ML estimates for real and hypothetical materials (not first-principles results)

[ML-DFT-r2SCAN] Na2Mo2S3 (P-1, #2), molybdenum–sulfur anti-site defect pair, charge: 0: energy to exchange two nearby atoms = 6.02 eV
[ML-DFT-r2SCAN] LaIn5 (Cmmm, #65), lanthanum–indium anti-site defect pair, charge: 0: energy to exchange two nearby atoms = 0.98 eV
[ML-DFT-r2SCAN] MnCoP (P4/nmm, #129), manganese–cobalt anti-site defect pair, charge: 0: energy to exchange two nearby atoms = 1.26 eV
[ML-DFT-r2SCAN] Dy5Cr(BO3)6 (P-3), Cr and B on each other's sites, charge: 0: energy to exchange two nearby atoms = 2.65 eV
[ML-r²SCAN+U] orthorhombic CaMnO3, calcium–manganese anti-site defect pair, charge: 0: energy to exchange two nearby atoms = 4.01 eV
[ML-DFT-r2SCAN] Er2RuIr (Fm-3m, #225), iridium–ruthenium anti-site defect pair, charge: 0: energy to exchange two nearby atoms = -0.05 eV
[ML-DFT-r2SCAN] BaMg4In8 (I4/mmm, #139), barium–indium anti-site defect pair, charge: 0: energy to exchange two nearby atoms = 1.37 eV
[ML-DFT-r2SCAN] Cs4PbF6 (R-3c, #167), lead–cesium anti-site defect pair, charge: 0: energy to exchange two nearby atoms = 0.67 eV
[ML-DFT-r2SCAN] Ba2Yb4Lu2CdCu3O15 (Pnma, #62), copper–ytterbium anti-site defect pair, charge: 0: energy to exchange two nearby atoms = 1.78 eV
[ML-r²SCAN+rVV10] Sn2O3 (Pnma), O and Sn on each other's sites, charge: 0: energy to exchange two nearby atoms = 7.80 eV
[ML-r²SCAN+U] CuFeF5 (P21/c), Cu and Fe on each other's sites, charge: 0: energy to exchange two nearby atoms = 0.70 eV
[ML-DFT-r2SCAN] Zr4PdP (P4/mcc, #124), palladium–zirconium anti-site defect pair, charge: 0: energy to exchange two nearby atoms = 1.83 eV
[ML-DFT-r2SCAN] Sc3SeS3 (I4132), S and Se on each other's sites, charge: 0: energy to exchange two nearby atoms = -0.10 eV
[ML-DFT-r2SCAN] Mg2Au6Al (Fmmm), Al and Mg on each other's sites, charge: 0: energy to exchange two nearby atoms = 0.08 eV
[ML-DFT-r2SCAN] Zr4Si3Ge3Te2 (R3m), Te and Zr on each other's sites, charge: 0: energy to exchange two nearby atoms = 4.16 eV
[ML-DFT-r2SCAN] YPt2Si2 (P4/nmm, #129), platinum–silicon anti-site defect pair, charge: 0: energy to exchange two nearby atoms = 1.48 eV
[ML-DFT-r2SCAN] Mn3Ru4Ge (Pmmm, #47), germanium–manganese anti-site defect pair, charge: 0: energy to exchange two nearby atoms = 0.30 eV
[ML-r²SCAN+rVV10] Bi2Co (R-3m, #166), bismuth–cobalt anti-site defect pair, charge: 0: energy to exchange two nearby atoms = 2.74 eV
[ML-DFT-r2SCAN] MgPt5Si (P4/mmm, #123), magnesium–platinum anti-site defect pair, charge: 0: energy to exchange two nearby atoms = 1.70 eV
[ML-DFT-r2SCAN] ordered Mg0.25Zn0.75S (P-43m, #215), magnesium–zinc anti-site defect pair, charge: 0: energy to exchange two nearby atoms = -0.07 eV
[ML-DFT-r2SCAN] Ba2GaSn2 (C2/m, #12), gallium–tin anti-site defect pair, charge: 0: energy to exchange two nearby atoms = 0.15 eV
[ML-DFT-r2SCAN] CoSiPdPt3 (Pbcn), Pt and Co on each other's sites, charge: 0: energy to exchange two nearby atoms = 0.53 eV
[ML-r²SCAN+U] Sr3Ni2O6 (R-3c), Ni and Sr on each other's sites, charge: 0: energy to exchange two nearby atoms = 3.16 eV
[ML-DFT-r2SCAN] Pd31Ga12 (P321, #150), palladium–gallium anti-site defect pair, charge: 0: energy to exchange two nearby atoms = 0.98 eV